Machine-learning estimates, not calculations

tetragonal strontium titanium trioxide, Sr-site B paired with Sr-site Fe
functional: ML-HSE06
remark: shallow levels aren't counted
transition level above valence band (+4/+3): 0.31 eV

wurtzite beryllium monoxide, Be-site Cu paired with Be-site Li
functional: estimated HSE06
binding energy (positive if they attract) (Cu_Be(+1) + Li_Be(0) → Cu_Be–Li_Be(+1)): 0.44 eV

cubic gallium monoarsenide, As-site F paired with Ga-site Mg
functional: estimated HSE06
remark: shallow levels aren't counted
transition level below conduction band (+1/0): 0.4 eV

4H-carborundum, C-site Ga paired with Cr at an interstitial site
functional: ML-HSE06
binding energy (positive if they attract) (Ga_C(0) + Cr_i(+1) → Ga_C–Cr_i(+1)): 1.7 eV

zinc-blende ZnS (space group F-43m), Y on Zn's site next to interstitial Be
functional: ML-predicted HSE06
binding energy (positive if they attract) (Y_Zn(0) + Be_i(0) → Y_Zn–Be_i(0)): 0.6 eV

alpha-Al2O3 (space group R-3c), Cu on Al's site next to Ga on O's site
functional: estimated HSE06
binding energy (positive if they attract) (between neutral defects): 4.76 eV

rhombohedral LaAlO3 (space group R-3c), Re on La's site next to a vacancy of Al
functional: estimated HSE06
binding energy (positive if they attract) (Re_La(0) + v_Al(-3) → Re_La–v_Al(-3)): 0.37 eV

β-gallium sesquioxide, O-site S paired with Ga-site W
functional: surrogate HSE06
remark: shallow levels aren't counted
transition level above valence band (+5/+3): 0.83 eV